# Learned estimates of DFT results for possibly hypothetical materials (not simulated directly)

ML-r²SCAN predicts that SrCaGa (space group No. 12) has a ΔE_f of -0.32 eV atom⁻¹.
ML-r²SCAN predicts that La15Cu14Si20Ni21 (space group No. 12) has a ΔE_f of -0.61 eV atom⁻¹.
ML-r²SCAN+U predicts that MgMnO3 (space group No. 194) has a ΔE_f of -2.28 eV atom⁻¹.
ML-r²SCAN predicts that Ni7Zn13 (space group No. 6) has a ΔE_f of -0.18 eV atom⁻¹.
ML-r²SCAN gives Ga2CuPd3O12 (space group No. 14) a ΔE_f of -0.78 eV atom⁻¹.
ML-r²SCAN predicts that LaYZr6 (space group No. 166) has a ΔE_f of 0.11 eV atom⁻¹.
ML-optB86b-vdW gives sodium disulfide (space group No. 12) a ΔE_f of -0.88 eV atom⁻¹.
ML-r²SCAN+rVV10 gives Cs6CaS4 (space group P63mc) a ΔE_f of -1.48 eV atom⁻¹.
ML-r²SCAN gives LaAu5Ga2 (space group No. 71) a ΔE_f of -0.47 eV atom⁻¹.
ML-r²SCANh predicts that Ru3TiO8 (space group P1) has a ΔE_f of -1.66 eV atom⁻¹.
ML-r²SCAN gives Rh4SbS3 (space group P-6m2) a ΔE_f of -0.45 eV atom⁻¹.
ML-r²SCAN gives AuIn2Si (space group Amm2) a ΔE_f of -0.02 eV atom⁻¹.